Neural-network predictions for possibly hypothetical materials (not first-principles results).

[ML-r2SCAN] K2CaThF8 (space group I-4m2): mean electron effective mass = 10.3 electron masses